# Learned estimates of DFT results for known or invented materials

Formula  Functional  Remark  Refractive index at 633 nm
Al2O3-SiO2-HfO2 glass (molar ratio 36.1:49:15)  ML-r²SCAN with HSE06's shift  a learned potential made the glass; this method failed a lab check  1.648